Machine-learning estimates, not calculations

I4/mcm Fe2B(001) on P63/mmc Li3P(0001) was studied in surrogate r²SCAN+rVV10 (remark: this method failed a lab check: work of separation), where its work of separation (WoS) equals 1.7 J/m2.